* F-43m ZnTe(100) on Fm-3m CaO(100): ML-r²SCAN+rVV10 (remark: this method failed a lab check) work of separation W_sep 0.66 J/m²
* Ca2ZnCrO6 in Fm-3m, at 300 K: ML-r²SCAN isotopically pure lattice thermal conductivity 2.99 W m-1 K-1
* TiAl(101) on Nb2O5(111) (B-type pentoxide type): ML-r²SCAN+rVV10 with HSE06 band edges Schottky barrier to the conduction band 0.26 eV
* La2O2Se in P-3m1, interstitial Se: ML-r²SCAN with HSE06 band edges (remark: further charges may be stable) (-/0) thermodynamic transition level above the valence band edge 2.01 eV